Calculated results with some random noise added

[approximate DFT-HSE06] monoclinic HfO2 in P21/c, C on O's site next to S on O's site (remark: a level of C_O–S_O may be missing): association energy (energy released on pairing) for C_{O}^-2 + S_{O}^0 -> (C_{O}-S_{O})^-2 = 0.08 eV